Estimated by a model fitted to DFT

With ML-predicted r2SCAN+rVV10, we obtain for the HfW2(100)/Cs2SnCl6(111) interface (remark: this method failed a lab check: work of separation) an interface separation energy of 1.73 J/m2.
Calculations on P-6m2 MoC(11-20) on Pnma NiGe(001) with ML-predicted r2SCAN+rVV10 yield an interface separation energy of 3.1 J/m2.
Calculations on R3c BiFeO3(11-20) on F-43m AlSb(110) with ML-predicted r2SCAN+rVV10 yield an interface separation energy of 1.73 J/m2.
With ML-predicted r2SCAN+rVV10, we obtain for RuAl(110) on B-ended TaB2(0001) (aluminium diboride structure) (remark: this method has passed no lab check, and failed one on pairs that react) a work of interfacial separation per unit area of 4.07 J/m2.
With ML-predicted r2SCAN+rVV10, we obtain for the NbGe2(0001)/InP(100) interface (remark: this method failed a lab check: work of separation) an interface separation energy of 2.06 J/m2.
Calculations on the Ti2AlN(0001)/Ta2B(101) interface with ML-predicted r2SCAN+rVV10 yield an interface separation energy of 4.64 J/m2.
Calculations on the Ni3Si(110)/ZnSe(110) interface with ML-predicted r2SCAN+rVV10 (remark: this method failed a lab check: work of separation) yield an interface separation energy of 1.87 J/m2.
With ML-predicted r2SCAN+rVV10, we obtain for I4/mmm Pt2Si(112) on Pnma BaCO3(001) (remark: this method failed a lab check: work of separation) an interface separation energy of 0.48 J/m2.
With ML-predicted r2SCAN+rVV10, we obtain for the PtS(101)/K2PtCl4(201) interface an interface separation energy of 0.49 J/m2.
With ML-predicted r2SCAN+rVV10, we obtain for Pnma TiSi(001) on Fm-3m Yb(110) an interface separation energy of 1.9 J/m2.
With ML-predicted r2SCAN+rVV10, we obtain for the Cu(111)/tetragonal HfO2(100) interface (remark: this method failed a lab check: work of separation) an interface separation energy of 1.18 J/m2.
Calculations on the Li3Sb(100)/SrS(100) interface with ML-predicted r2SCAN+rVV10 yield an interface separation energy of 0.78 J/m2.